Estimates for ideal, clean interfaces

{"compound": "fcc Co(110)/FeP2(010)", "method": "ML-r2SCAN+rVV10", "remark": "this method failed a lab check: work of separation", "separation work [J m-2]": 3.37}
{"compound": "ScNbO4(110)/Cs2PbCl6(110)", "method": "ML-r2SCAN+rVV10", "separation work [J m-2]": 0.34}
{"compound": "P6/mmm CoSn(10-10) on Pnnm CuSe2(001)", "method": "ML-r2SCAN+rVV10", "separation work [J m-2]": 1.88}
{"compound": "P-3m1 Sc2C(01-11) on R-3 BaSnF6(11-20)", "method": "ML-r2SCAN+rVV10", "remark": "this method failed a lab check: work of separation", "separation work [J m-2]": 3.48}
{"compound": "α-MoB-type WB(110) covered by Zr(0001)", "method": "ML-r2SCAN+rVV10", "remark": "this method has passed no lab check, and failed one on pairs that react", "ideal work of separation (W_sep) [J m-2]": 4.6}
{"compound": "Li(110) on Ga2O3(010) (β-gallia structure)", "method": "ML-r2SCAN+rVV10", "remark": "this method failed a lab check: a work of adhesion's change between two substrates", "ideal work of separation (W_sep) [J m-2]": 3.06}
{"compound": "Cd(0001) on Hf-ended SrHfO3(101) (orthorhombic perovskite structure)", "method": "ML-r2SCAN+rVV10", "remark": "this method failed a lab check: a work of adhesion's change between two substrates", "ideal work of separation (W_sep) [J m-2]": 0.69}
{"compound": "NiAl(110) on NiSi(011) (MnP structure)", "method": "ML-r2SCAN+rVV10", "remark": "this method has passed no lab check, and failed one on pairs that react", "ideal work of separation (W_sep) [J m-2]": 2.96}